Learned estimates of DFT results for known or invented materials (not first-principles results)

crystal; functional; remark; estimated bandgap energy with band tails included [eV]
Si0.45La0.29Y0.21Zr0.05O1.05N0.47 glass; ML-r²SCAN; a learned potential made the glass; 3.16